Estimates, from a fitted model

For each compound: ML-estimated heat conductivity [W/(m K)]; ML-estimated bulk modulus [GPa]
In2SiO5, 6.0, 131
C2O3, 4.47, 12.9
Bi2CuSe4, 0.59, 44.0
Rb2NaTlAs2, 0.70, 22.3
In2GaP3, 15.1, 74
iodine trifluoride (IF3), 1.14, 13.5
Sn0.69Ca0.31S, 0.99, 45.6
CdPb3Te4, 0.87, 39.8
CsK2I3, 1.17, 11.3
Ba4ErB3O10, 1.57, 77
GaSiTe3, 1.06, 32.9
NaYZnW2O9, 1.61, 108
K7Sr2Pt3Cl17, 0.69, 17.1
Pb0.92Eu0.08Se, 1.25, 51
Gd2.79Fe5Pb0.21O12, 3.76, 155
Ta3RhB4 (I-42m), 23.7, 310
BeSiAs2, 63, 87
CaCdF4, 2.75, 89
CoAu3, 42.7, 163
ZrMn2Bi4Se10, 0.71, 40.8
Zr0.73Se0.27HfI, 1.78, 43.8
Rb7Mn4Ag2I3Br14, 0.415, 17.0
indium(III) chloride (InCl3), 1.69, 13.4
Rb9BiTe6, 0.53, 14.7
PCl5, 1.23, 7.5
Mn4NiIr5, 37.3, 220
KLi5Te3, 2.50, 23.4
Cs3Bi0.75Sb1.25Br9 (P-3m1), 0.251, 13.6
TmPtSi, 17.0, 152
Cs12Ti3Zn2Br28, 0.351, 12.2
MgAlSnAs3, 3.65, 61
ZnSi0.99Ge0.01As2, 12.9, 75